Approximate values from a learned model for materials that may not exist (not first-principles results).

formula	space group	case	functional	remark	result
non-crystalline Al0.75Sc0.25O0.75N0.5	-	-	ML-hybrid DFT (HSE06)	a learned potential made the glass	predicted band gap Eg including band-tail states 3.85 eV
Ga2SiO5	P3_112	-	ML-hybrid DFT (HSE06)	-	ion-clamped dielectric constant 2.89
Y8Ti10N21	Pmmm	-	ML-DFT (r2SCAN)	-	elastic shear modulus 123 GPa
C16H20CoTi6N6O22	P-1	-	ML-r²SCAN+rVV10	-	predicted band-gap energy 1.26 eV
Ni2CdGeSe2S2	C2	Mn on Ni's site	ML-r²SCAN with HSE06 band edges	further charges may be stable	(+1/0) defect level above the top of the valence band 0.89 eV
Ti3Pd4P4	Pm	-	ML-DFT (r2SCAN)	-	ħω_p 1.04 eV
La3Ni2Ge4(010)	C2/m	-	ML-DFT (r2SCAN)	-	work function φ 3.49 eV
Bi7VSb24Se48	Cm	Va_Bi center	ML-r²SCAN with HSE06 band edges	further charges may be stable	(0/-1) defect level above the top of the valence band 0.16 eV
La4YCu11Ni3	C2	-	ML-DFT (r2SCAN)	-	ħω_p 2.80 eV
AcLaYAsO7	Cm	calculated at 300 K	ML-DFT (r2SCAN)	-	monoisotopic lattice thermal conductivity 3.7 W/m-K
TiNi2SnN	P4/mmm	-	ML-DFT (r2SCAN)	-	ħω_p 3.72 eV
aluminum orthoniobate (AlNbO4)	P2/c	O_i center	ML-r²SCAN with HSE06 band edges	further charges may be stable	(+1/0) defect level above the top of the valence band 1.31 eV
GaAlN2	Pmc21	Si on Al's site	ML-DD-RSH-CAM	further charges may be stable	(+1/0) defect level above the top of the valence band 5.05 eV
YErSi2O7	C2	-	ML-DFT (r2SCAN)	-	static dielectric constant κ 9.1
CaIr2O6(0001)	P-31m	from the bulk band edges	ML-DFT (r2SCAN)	-	ionisation energy 5.52 eV
non-crystalline 56.2HfO2-35.7SiO2-8.1Al2O3 (mol%)	-	-	ML-r²SCAN+rVV10	a learned potential made the glass	E 112 GPa